Q: What does ML-r²SCAN give for Y8Zn2Al (C2/m, No. 12)?
A: The bare plasma frequency ωpl is 1.78 eV.